Task: estimate the ML model of a dielectric-dependent hybrid + SOC result for the β-Al₀.₅In₀.₂₅Ga₁.₂₅O₃–β-Al₀.₅In₀.₅GaO₃ heterointerface on a (2̄01) β-Ga₂O₃ substrate (remark: this method failed a lab check).
Answer: Ec(β-Al₀.₅In₀.₅GaO₃) - Ec(β-Al₀.₅In₀.₂₅Ga₁.₂₅O₃) -0.2 eV

Task: estimate the ML model of a dielectric-dependent hybrid + SOC result for the BiSc₀.₅In₀.₅O₃–Ca₀.₅Pb₀.₅Hf₀.₇₅Ti₀.₂₅O₃ heterointerface on a (001) SrTiO₃ substrate (remark: this method failed a lab check).
Answer: Ec(Ca₀.₅Pb₀.₅Hf₀.₇₅Ti₀.₂₅O₃) - Ec(BiSc₀.₅In₀.₅O₃) 0.0 eV

Q: What does an ML model of a dielectric-dependent hybrid + SOC give for BaGeO3/SrSnO3 on K0.5Ag0.5NbO3(001) (remark: this method failed a lab check)?
A: The Ec(SrSnO₃) - Ec(BaGeO₃) is 2.0 eV.

Task: estimate the ML model of a dielectric-dependent hybrid + SOC result for the β-Al₁.₅In₀.₅O₃–β-Al₁.₂₅Ga₀.₇₅O₃ heterointerface on a (010) β-Al₀.₇₅In₀.₅Ga₀.₇₅O₃ substrate (remark: this method failed a lab check).
Answer: Ec(β-Al₁.₂₅Ga₀.₇₅O₃) - Ec(β-Al₁.₅In₀.₅O₃) 0.4 eV

Task: estimate the ML model of a dielectric-dependent hybrid + SOC result for the PbHf₀.₂₅Ti₀.₇₅O₃–NaTaO₃ heterointerface on a (001) LaScO₃ substrate (remark: this method failed a lab check).
Answer: Ec(NaTaO₃) - Ec(PbHf₀.₂₅Ti₀.₇₅O₃) 0.5 eV

Q: What does an ML model of a dielectric-dependent hybrid + SOC give for the β-Ga₂O₃–β-AlGaO₃ heterointerface on a (010) β-AlIn₀.₅Ga₀.₅O₃ substrate (remark: this method failed a lab check)?
A: The Ec(β-AlGaO₃) - Ec(β-Ga₂O₃) is 1.0 eV.

Task: estimate the ML model of a dielectric-dependent hybrid + SOC result for the BiScO₃–CaSnO₃ heterointerface on a (001) GdScO₃ substrate (remark: this method failed a lab check).
Answer: Ec(CaSnO₃) - Ec(BiScO₃) -0.2 eV

Q: What does an ML model of a dielectric-dependent hybrid + SOC give for the PbHf₀.₇₅Sn₀.₂₅O₃–YInO₃ heterointerface on a (001) YInO₃ substrate (remark: this method failed a lab check)?
A: The Ec(YInO₃) - Ec(PbHf₀.₇₅Sn₀.₂₅O₃) is 1.1 eV.

Q: What does an ML model of a dielectric-dependent hybrid + SOC give for β-Al0.25In0.25Ga1.5O3/β-Al1.25Ga0.75O3 on β-Al0.5Ga1.5O3(−201) (remark: this method failed a lab check)?
A: The Ec(β-Al₁.₂₅Ga₀.₇₅O₃) - Ec(β-Al₀.₂₅In₀.₂₅Ga₁.₅O₃) is 1.0 eV.

Task: estimate the ML model of a dielectric-dependent hybrid + SOC result for β-Al0.75In0.5Ga0.75O3/β-Ga2O3 on β-In0.25Ga1.75O3(−201) (remark: this method failed a lab check).
Answer: Ec(β-Ga₂O₃) - Ec(β-Al₀.₇₅In₀.₅Ga₀.₇₅O₃) -0.3 eV

Task: estimate the ML model of a dielectric-dependent hybrid + SOC result for the LaAl₀.₇₅In₀.₂₅O₃–SrSnO₃ heterointerface on a (001) SrTiO₃ substrate (remark: this method failed a lab check).
Answer: Ec(SrSnO₃) - Ec(LaAl₀.₇₅In₀.₂₅O₃) -2.3 eV

Task: estimate the ML model of a dielectric-dependent hybrid + SOC result for the Sr₀.₅Ca₀.₅TiO₃–PbTi₀.₅Ge₀.₅O₃ heterointerface on a (001) Sr₀.₅Ca₀.₅Zr₀.₂₅Ti₀.₇₅O₃ substrate (remark: this method failed a lab check).
Answer: Ec(PbTi₀.₅Ge₀.₅O₃) - Ec(Sr₀.₅Ca₀.₅TiO₃) 0.5 eV

Task: estimate the ML model of a dielectric-dependent hybrid + SOC result for the β-Al₀.₇₅Ga₁.₂₅O₃–β-Al₀.₇₅In₀.₂₅GaO₃ heterointerface on a (2̄01) β-AlIn₀.₂₅Ga₀.₇₅O₃ substrate (remark: this method failed a lab check).
Answer: Ec(β-Al₀.₇₅In₀.₂₅GaO₃) - Ec(β-Al₀.₇₅Ga₁.₂₅O₃) -0.1 eV

Q: What does an ML model of a dielectric-dependent hybrid + SOC give for SrSnO3/LaScO3 on AgNbO3(001) (remark: this method failed a lab check)?
A: The Ec(LaScO₃) - Ec(SrSnO₃) is 2.4 eV.

Q: What does an ML model of a dielectric-dependent hybrid + SOC give for the β-Al₁.₅Ga₀.₅O₃–β-Al₀.₇₅In₀.₅Ga₀.₇₅O₃ heterointerface on a (2̄01) β-Al₁.₅In₀.₂₅Ga₀.₂₅O₃ substrate (remark: this method failed a lab check)?
A: The Ec(β-Al₀.₇₅In₀.₅Ga₀.₇₅O₃) - Ec(β-Al₁.₅Ga₀.₅O₃) is -1.1 eV.

Task: estimate the ML model of a dielectric-dependent hybrid + SOC result for the β-AlGaO₃–β-In₀.₅Ga₁.₅O₃ heterointerface on a (001) β-Ga₂O₃ substrate (remark: this method failed a lab check).
Answer: Ec(β-In₀.₅Ga₁.₅O₃) - Ec(β-AlGaO₃) -1.2 eV

Q: What does an ML model of a dielectric-dependent hybrid + SOC give for the β-In₀.₂₅Ga₁.₇₅O₃–β-Al₀.₅In₀.₅GaO₃ heterointerface on a (001) β-AlIn₀.₂₅Ga₀.₇₅O₃ substrate (remark: this method failed a lab check)?
A: The Ec(β-Al₀.₅In₀.₅GaO₃) - Ec(β-In₀.₂₅Ga₁.₇₅O₃) is 0.1 eV.

Q: What does an ML model of a dielectric-dependent hybrid + SOC give for β-Ga2O3/β-Al1.5Ga0.5O3 on β-Al0.75Ga1.25O3(010) (remark: this method failed a lab check)?
A: The Ec(β-Al₁.₅Ga₀.₅O₃) - Ec(β-Ga₂O₃) is 1.5 eV.

Task: estimate the ML model of a dielectric-dependent hybrid + SOC result for the SrZr₀.₇₅Sn₀.₂₅O₃–CaSnO₃ heterointerface on a (001) SrSnO₃ substrate (remark: this method failed a lab check).
Answer: Ec(CaSnO₃) - Ec(SrZr₀.₇₅Sn₀.₂₅O₃) -1.9 eV

Task: estimate the ML model of a dielectric-dependent hybrid + SOC result for the β-Ga₂O₃–β-In₀.₅Ga₁.₅O₃ heterointerface on a (010) β-Al₀.₇₅Ga₁.₂₅O₃ substrate (remark: this method failed a lab check).
Answer: Ec(β-In₀.₅Ga₁.₅O₃) - Ec(β-Ga₂O₃) -0.6 eV

Q: What does an ML model of a dielectric-dependent hybrid + SOC give for the AgNb₀.₅Sb₀.₅O₃–CaZrO₃ heterointerface on a (001) K₀.₅Na₀.₅NbO₃ substrate (remark: this method failed a lab check)?
A: The Ec(CaZrO₃) - Ec(AgNb₀.₅Sb₀.₅O₃) is 2.2 eV.

Q: What does an ML model of a dielectric-dependent hybrid + SOC give for the Sr₀.₅Ca₀.₅HfO₃–PbTiO₃ heterointerface on a (001) LaAlO₃ substrate (remark: this method failed a lab check)?
A: The Ec(PbTiO₃) - Ec(Sr₀.₅Ca₀.₅HfO₃) is -2.4 eV.

Task: estimate the ML model of a dielectric-dependent hybrid + SOC result for the Ba₀.₅Pb₀.₅Hf₀.₇₅Ge₀.₂₅O₃–AgNbO₃ heterointerface on a (001) KSbO₃ substrate (remark: this method failed a lab check).
Answer: Ec(AgNbO₃) - Ec(Ba₀.₅Pb₀.₅Hf₀.₇₅Ge₀.₂₅O₃) -1.7 eV

Task: estimate the ML model of a dielectric-dependent hybrid + SOC result for KNbO3/AgNbO3 on SrTiO3(001) (remark: this method failed a lab check).
Answer: Ec(AgNbO₃) - Ec(KNbO₃) 0.1 eV